## Ca3Y2Si3O12 (I41/acd), at 300 K
ML-r2SCAN+U results
volumetric heat capacity at constant volume: 2.4 MJ/(m³ K)

## BiNb3(PO4)6 (R3, no. 146), T = 300 K
ML-r2SCAN results
volumetric heat capacity at constant volume: 1.8 MJ/(m³ K)

## ordered K2Zn0.4Cd0.6Si (Cmcm, no. 63), T = 300 K
ML-r2SCAN results
volumetric heat capacity at constant volume: 1.2 MJ/(m³ K)

## CaLa2O4 (Pnma, no. 62), T = 300 K
ML-r2SCAN results
volumetric heat capacity at constant volume: 2.2 MJ/(m³ K)